Surrogate-model predictions

Task: estimate the estimated HSE06 result for Mo at a site normally held by Ga and C substituting for N side by side in wurtzite GaN.
Answer: binding energy for E_F pinned at the valence band's top 1.16 eV